Machine-learning estimates, not calculations

At the estimated r2SCAN+rVV10 level, YH2 (111) on SrGa4 (112) shows a work of separation W_sep of 1.3 J/m^2. According to estimated r2SCAN+rVV10, the MoO3 (100)–Mo (110) interface (remark: this method failed a lab check: a work of adhesion's change between two substrates) has a work of separation W_sep of 2.5 J/m^2. At the estimated r2SCAN+rVV10 level, ScB2 (11-20) on Nb5N6 (10-10) shows a work of separation W_sep of 3.9 J/m^2. At the estimated r2SCAN+rVV10 level, Pd4Se (100) on Al6Ge5 (10-11) (remark: this method failed a lab check: work of separation) shows a work of separation W_sep of 3.8 J/m^2.